Within ML-r2SCAN+rVV10, the RhSe homobilayer (remark: this method failed a lab check) is found to have a work of separation W_sep of 0.541 J/m².
Within ML-r2SCAN+rVV10, a-GaGeSe (atomic ratio Ga:Ge:Se = 14:31:55) (remark: a learned potential made the glass) is found to have a dens. of 4.73 g cm⁻³.
Within an ML model of a dielectric-dependent hybrid with spin–orbit coupling, the junction between Sr0.5Pb0.5ZrO3 and PbSnO3, (001) orientation, at the in-plane lattice constant of BaTiO3 (remark: this method failed a lab check) is found to have a band offset CBM(PbSnO3) − CBM(Sr0.5Pb0.5ZrO3) of -1.40 eV.
ZrWO5 (space group C2/c) was studied in ML-r2SCAN meta-GGA, where its electronic part of the relative permittivity at the r²SCAN level equals 3.86.
Within ML-r2SCAN+rVV10, the (0001) Sc2CI2 surface (space group P-3c1) is found to have an ionisation energy of 4.97 eV.
Within ML-HSE06 with spin–orbit coupling, In0.3125Ga0.6875As0.75P0.25/Al0.0625Ga0.9375As0.75Sb0.25 on GaAs(001) (remark: this method failed a lab check) is found to have a band offset CBM(Al0.0625Ga0.9375As0.75Sb0.25) − CBM(In0.3125Ga0.6875As0.75P0.25) of 0.23 eV.
Within ML-optB86b-vdW, BaYCuO3 (space group Pbcm) is found to have an E_form of -2.62 eV per atom.
Within ML-GW (G0W0@r2SCAN), SiN3 (space group P4_2/nmc) is found to have a predicted band gap of 4.94 eV.
Fr3RbI4F24 (space group P-1) was studied in ML-r2SCAN+U and HSE06, where its ε(0) equals 6.6.
Within an ML model of a dielectric-dependent hybrid with spin–orbit coupling, the junction between β-(In0.125Ga0.875)2O3 and β-Al0.75In0.5Ga0.75O3, (001) orientation, at the in-plane lattice constant of β-Al0.5Ga1.5O3 (remark: this method failed a lab check) is found to have a band offset VBM(β-In0.25Ga1.75O3) − VBM(β-Al0.75In0.5Ga0.75O3) of -0.12 eV.
PdRhF5 (space group P2_1) was studied in ML-r2SCAN meta-GGA, where its predicted band gap equals 0.97 eV.
a HfIr3 (100) contact to hexagonal Si3N4 (10-10) was studied in ML-r2SCAN+rVV10 with HSE06 band edges (remark: this method failed a lab check), where its n-SBH equals 3.60 eV.
La2ZnVS6 (space group R-3) was studied in ML-r2SCAN meta-GGA, where its predicted band gap equals 0.17 eV.
the junction between SiGe (65.625% Ge) and SiGe (56.25% Ge), (001) orientation, at the in-plane lattice constant of ZnSe0.9375Te0.0625 was studied in ML-HSE06 with spin–orbit coupling (remark: this method failed a lab check), where its band offset VBM(Si0.34375Ge0.65625) − VBM(Si0.4375Ge0.5625) equals 0.05 eV.
Within ML-HSE06 hybrid DFT, RuRh2Ga6 (space group C2/m) is found to have a predicted band gap of 0.00 eV.
Within ML-HSE06 with spin–orbit coupling, the junction between CdTe and CdMgTe (12.5% Cd), (110) orientation, at the in-plane lattice constant of Zn0.4375Mg0.5625Te (remark: this method failed a lab check) is found to have a band offset VBM(CdTe) − VBM(Cd0.125Mg0.875Te) of 0.70 eV.
Within ML-r2SCAN meta-GGA, the HfO2–AuBi interface (remark: a learned potential made the glass; this method failed a lab check) is found to have an effective workfunction Φ_eff of 4.34 eV.
Within ML-r2SCAN+D3, a-GeSbTe (atomic ratio Ge:Sb:Te = 36:18:46) (remark: a learned potential made the glass) is found to have a per-atom formation energy of 0.06 eV per atom.
ReSb5O12(SO4)4 (space group P1) was studied in ML-r2SCAN meta-GGA, where its electronic part of the relative permittivity at the r²SCAN level equals 3.47.
Within ML-r2SCAN meta-GGA, AgCuSb2Se4 (space group P21/c) is found to have a predicted band gap of 0.86 eV.
a-GeAsS (atomic ratio Ge:As:S = 13:23:64) was studied in ML-r2SCAN+D3 (remark: a learned potential made the glass), where its per-atom formation energy equals -0.15 eV per atom.
Within ML-HSE06 hybrid DFT, W8Ge15OsO48 (space group P1) is found to have an E_form of -1.68 eV per atom.
A dilute Al solute in Ir (space group Fm-3m) was studied in ML-r2SCAN meta-GGA, where its enthalpy of dissolution of the solute from its elemental form equals -1.69 eV.
Within ML-r2SCAN+rVV10, the Mo5Ge3 (101)/BaZrO3 (100) interface (remark: this method failed a lab check) is found to have a W_sep of 1.73 J/m².